Output of a DFT surrogate (not calculations):

Within ML-r2SCAN, non-crystalline Se61Te39 (remark: a learned potential made the glass) is found to have a static dielectric constant of 20.7.

Within ML-r2SCAN, non-crystalline SiBMgAlOxNy (Si:B:Mg:Al = 50:22:18:10, O:N = 80:20) (remark: a learned potential made the glass) is found to have a static dielectric constant of 5.97.